Ta2Co2InSb [No. 122], V_Co defect; ML-r2SCAN with HSE06 band edges (remark: further charges may be stable); acceptor ionization energy (0/−1) 1.2 eV
BaAuScS3 [No. 63], V_Ba defect; ML-r2SCAN with HSE06 band edges (remark: further charges may be stable); acceptor ionization energy (0/−1) 0.0 eV